| compound | symmetry | functional | daylight through a 10 nm film [%] |
|---|---|---|---|
| Ni2Nd2Ge3 | Cmcm, No. 63 | ML-r2SCAN meta-GGA | 25.9 |